Crystal & Symmetry & Theory & Absorption threshold for vertical transitions at α = 1 μm⁻¹ [eV] \\
\hline
silver zinc indium selenide AgZnInSe$_3$ & I$\bar{4}$2d, No. 122 & ML-r²SCAN+rVV10 shifted to the HSE06 gap & 1.2 \\
BiAlPd$_{2}$Hf$_{2}$ & I$\bar{4}$2d & ML-r²SCAN shifted to the HSE06 gap & 0.9 \\
strontium yttrium niobium fluoride Sr$_2$YNb$_2$F$_{11}$ & P3$_2$, No. 145 & ML-r²SCAN+U shifted to the HSE06 gap & 2.8 \\
KAg2ScCl6 & R3 & ML-r²SCAN+rVV10 shifted to the HSE06 gap & 4.3 \\
radium barium sulfide RaBa$_2$S$_3$ & P4$_1$2$_1$2, No. 92 & ML-r²SCAN+rVV10 shifted to the HSE06 gap & 3.4 \\
strontium calcium scandium fluoride SrCaSc$_2$F$_{10}$ & I4/mmm, No. 139 & ML-r²SCAN shifted to the HSE06 gap & 8.8 \\
Ga$_2$Tl$_3$MgGdCl$_{14}$ & C2, No. 5 & ML-r²SCAN+rVV10 shifted to the HSE06 gap & 5.2 \\
yttrium copper oxide Y$_3$CuO$_6$ & Amm2, No. 38 & ML-r²SCAN shifted to the HSE06 gap & 2.7 \\
MnAgHP$_3$O$_{10}$ & C2/c, No. 15 & ML-r²SCAN+U shifted to the HSE06 gap & 2.4 \\
NaCH$_2$ON$_5$·2H$_2$O & C2/c, No. 15 & ML-r²SCAN shifted to the HSE06 gap & 5.0 \\
BiNa$_2$PS$_4$ & P2$_1$/c, No. 14 & ML-r²SCAN shifted to the HSE06 gap & 2.9 \\
silver lanthanum hafnium telluride Ag$_3$La$_3$HfTe$_8$ & R$\bar{3}$m, No. 166 & ML-r²SCAN+rVV10 shifted to the HSE06 gap & 1.6 \\
C$_{22}$H$_{36}$CrN$_6$O$_{12}$ & P$\bar{1}$, No. 2 & ML-r²SCAN+rVV10 shifted to the HSE06 gap & 2.9 \\
NbRb$_2$Si$_6$O$_{15}$ & P$\bar{1}$, No. 2 & ML-r²SCAN shifted to the HSE06 gap & 3.2 \\
indium nickel platinum oxide In$_2$NiPtO$_6$ & P2$_1$/c, No. 14 & ML-r²SCAN+U shifted to the HSE06 gap & 3.1 \\
Cs3Cd2I3Cl4 & Immm & ML-r²SCAN+rVV10 shifted to the HSE06 gap & 3.1 \\
C$_8$F$_9$NO & Cc, No. 9 & ML-r²SCAN+rVV10 shifted to the HSE06 gap & 4.3 \\
BiVTlZrO$_7$ & I$\bar{4}$2m, No. 121 & ML-r²SCAN+U shifted to the HSE06 gap & 2.1 \\
strontium lanthanum copper telluride SrLaCuTe$_3$ & C2/m, No. 12 & ML-r²SCAN+rVV10 shifted to the HSE06 gap & 1.8 \\
TlH2SeBr & Pmma & ML-r²SCAN+rVV10 shifted to the HSE06 gap & 3.4 \\
Rb3Li3Mg3Br4Cl8 & P1 & ML-r²SCAN+rVV10 shifted to the HSE06 gap & 6.0 \\
C8H10P4TeS2 & P21 & ML-r²SCAN+rVV10 shifted to the HSE06 gap & 3.0 \\
C$_{13}$H$_9$BrP$_2$O$_6$ & P$\bar{1}$, No. 2 & ML-r²SCAN+rVV10 shifted to the HSE06 gap & 4.1 \\
La2TaNbO8 & I41/amd & ML-r²SCAN shifted to the HSE06 gap & 5.6 \\
Na$_4$Si$_3$B$_3$O$_{12}$Br & P$\bar{4}$3n, No. 218 & ML-r²SCAN+rVV10 shifted to the HSE06 gap & 7.2 \\
rubidium cesium vanadium chloride Rb$_2$CsVCl$_6$ & Fm$\bar{3}$m, No. 225 & ML-r²SCAN+U+rVV10 shifted to the HSE06 gap & 3.6 \\
strontium zirconium nitride SrZr$_4$N$_6$ & Cmcm, No. 63 & ML-r²SCAN shifted to the HSE06 gap & 1.7 \\
TlInCl2 & P4/mmm & ML-r²SCAN+rVV10 shifted to the HSE06 gap & 2.0 \\
HgAg$_2$GeSeS$_3$ & Pc, No. 7 & ML-r²SCAN+rVV10 shifted to the HSE06 gap & 1.4 \\
SrCd3H24N8F8 & Pc & ML-r²SCAN+rVV10 shifted to the HSE06 gap & 6.1 \\
Li$_3$H$_4$C$_5$O$_2$ & P2$_1$, No. 4 & ML-r²SCAN+rVV10 shifted to the HSE06 gap & 4.2 \\
K2PbF6 & Pca21 & ML-r²SCAN shifted to the HSE06 gap & 5.6 \\